Output of a DFT surrogate.

ML-DFT (r2SCAN) run on intermetallic CuZrGa2 in Amm2 finished: bulk elastic modulus = 124 GPa
ML-DFT (r2SCAN) run on barium silicide (Ba3Si2) in P4/mbm finished: bulk elastic modulus = 26 GPa
ML-DFT (r2SCAN) run on Rh4Ge3Sb in Cmmm finished: bulk elastic modulus = 168 GPa
ML-DFT (r2SCAN) run on calcium zinc tin germanide (CaZn4SnGe2) in I-4 finished: bulk elastic modulus = 62 GPa